Approximate values from a learned model for known or invented materials (not simulated directly).

ML-r2SCAN+rVV10 run on Ba15Sr6Ca4O25 (space group #139) finished: shear modulus = 44 GPa
ML-DFT (r2SCAN) run on BaPd8Cu4 (space group I4/mmm) finished: shear modulus = 41 GPa
ML-r2SCAN+rVV10 run on C26H28YP4O12 (space group P-1) finished: shear modulus = 8 GPa
ML-DFT (r2SCAN) run on Ba3NpO6 (space group #12) finished: shear modulus = 30 GPa